Machine-learning estimates (not calculations)

When SnThSe2S2 in C2/m is calculated with ML-DFT-HSE06, the predicted band gap is 1.18 eV. When glassy Al–Sn–Hf–O (23.5 at.% Al, 11.9 at.% Sn, 1.9 at.% Hf and 62.8 at.% O) is calculated with ML-DFT-r2SCAN (remark: a learned potential made the glass), the static k value is 11.4.